ML-r²SCAN+rVV10 predicts that the (001) surface of RbLiBr2 (Cmcm) (from the bulk band edges) has an ionization potential (IP) of 6.6 eV.
ML-r²SCAN with hybrid band edges predicts that the interface between a-Hf₀.₇Si₀.₃O₂ and SiGe (remark: a learned potential made the glass; this method failed a lab check) has an electron barrier height of 2.3 eV.
ML-r²SCAN+rVV10 gives Ge₈H₈N₂OS (P1̄) an effective mass of electrons of 0.9 m_e.
ML-r2SCAN meta-GGA predicts that Ti₅SiAg₂C₂ (P6̄2m) has a predicted band gap E_g of 0.0 eV.
ML-r²SCAN with hybrid band edges predicts that the interface between a-Ho₀.₉Ge₀.₁O₁.₅₅ and InAlAs₂ (remark: a learned potential made the glass; this method failed a lab check; 4f levels left out) has an electron barrier height of 1.6 eV.
ML-r²SCAN+rVV10 gives HfTaAuS₄ (P3m1) a predicted band gap E_g of 0.0 eV.
ML-r²SCAN+rVV10 predicts that BaSrAuGe (F4̄3m) has a heat of formation of -0.7 eV/atom.
ML-r2SCAN meta-GGA gives the V_Al⁰ defect in HfRhPtAl (I4̄m2) (at the Al-rich extreme) a formation enthalpy of 2.8 eV.